{"compound": "Sc4Rh3Al16 (1 1 0)", "space_group": "No. 123", "method": "ML-r2SCAN meta-GGA", "surface energy γ [J m-2]": 1.55}
{"compound": "Sn6Te2S5O5 (0 0 1)", "space_group": "No. 15", "system": "from the bulk band edges", "method": "ML-r2SCAN meta-GGA", "valence band maximum below the vacuum level [eV]": 6.14}
{"compound": "Ta4Pd3Te16", "space_group": "C2/m", "method": "ML-r2SCAN+rVV10", "bulk modulus [GPa]": 33.7}
{"compound": "Rh2TaSn", "space_group": "No. 139", "system": "V_Rh⁰, Rh-rich conditions", "method": "ML-r2SCAN meta-GGA", "E_f [eV]": 1.58}
{"compound": "ZrCuCd2", "space_group": "No. 139", "method": "ML-r2SCAN meta-GGA", "shear elastic modulus [GPa]": 40.6}
{"compound": "Ca3AlP3", "space_group": "No. 2", "method": "ML-r2SCAN+rVV10", "shear elastic modulus [GPa]": 31.5}
{"compound": "Hf2Zr4Al5GeC7", "space_group": "No. 6", "method": "ML-r2SCAN meta-GGA", "shear elastic modulus [GPa]": 119}
{"compound": "Nb2V3P2", "space_group": "No. 12", "method": "ML-r2SCAN meta-GGA", "plasma frequency ω_p [eV]": 3.49}
{"compound": "Fm-3m LiCl(100) on P42/mnm SnO2(110)", "method": "ML-r2SCAN+rVV10 with HSE06 band edges", "valence band offset E_v(LiCl) − E_v(SnO2) [eV]": 0.46}
{"compound": "amorphous Sr48Si37Y15 oxynitride with 32% N", "method": "an ML model of a learned potential", "mass density [g/cm^3]": 4.05}
{"compound": "SrAl2Te2Se2", "space_group": "Cccm", "system": "(001) surface", "method": "ML-r2SCAN+rVV10", "surface energy γ [J m-2]": 0.43}
{"compound": "BaFe2GeSe6", "space_group": "No. 77", "method": "ML-HSE06 hybrid DFT", "predicted E_gap [eV]": 1.99}
{"compound": "InAlO3", "space_group": "No. 194", "system": "O_i", "method": "ML-HSE06 hybrid DFT", "remark": "further charges may be stable", "(0/+) CTL above the VBM [eV]": 0.83}
{"compound": "Ba4Y2Mg2Si5C3", "space_group": "P-1", "method": "ML-r2SCAN meta-GGA", "bulk modulus [GPa]": 47.1}
{"compound": "SmAuSb2", "space_group": "No. 129", "system": "single Sb ↔ Sm site swap, charge: 0", "method": "ML-r2SCAN meta-GGA", "formation energy of a close antisite pair [eV]": 2.61}
{"compound": "ScIn4Ga3", "space_group": "No. 47", "method": "ML-r2SCAN meta-GGA", "bulk modulus [GPa]": 58}
{"compound": "Bi2CrS4", "space_group": "Pnma", "system": "(001) surface, from the bulk band edges", "method": "ML-HSE06 hybrid DFT", "valence band maximum below the vacuum level [eV]": 5.51}
{"compound": "NaTl3Sb4S8 (1 0 2)", "space_group": "No. 121", "method": "ML-r2SCAN meta-GGA", "surface energy γ [J m-2]": 0.19}
{"compound": "Na5Gd4Si4O16F", "space_group": "No. 82", "method": "ML-r2SCAN and HSE06", "static dielectric constant κ": 12.4}
{"compound": "CoCu5", "space_group": "No. 12", "method": "ML-r2SCAN meta-GGA", "shear elastic modulus [GPa]": 61}
{"compound": "β-(Al0.375Ga0.625)2O3/β-AlGaO3 heterostructure on β-Ga2O3(010)", "method": "an ML model of a dielectric-dependent hybrid + SOC", "remark": "this method failed a lab check", "valence band offset E_v(β-Al0.75Ga1.25O3) − E_v(β-AlGaO3) [eV]": 0.03}
{"compound": "ErV11B24", "space_group": "R-3m", "method": "ML-r2SCAN meta-GGA", "shear elastic modulus [GPa]": 249}
{"compound": "C6H10IO5V", "space_group": "P-1", "method": "ML-r2SCAN+rVV10", "electron effective mass [m_0]": 15.5}
{"compound": "Cs2USe4", "space_group": "No. 139", "system": "Cs hopping between interstitial positions, ion charge: 1, path: the easiest", "method": "ML-HSE06 on a learned potential's paths", "migration energy [eV]": 0.18}